crystal  space group  method  result
hexagonal holmium manganite  P6$_{3}$cm  ML-r2SCAN+U  hole mass (along c) 8.2 m_e
LiAsF4  I41/a  ML-r2SCAN meta-GGA  electron mass (in the ab plane) 1.91 m_e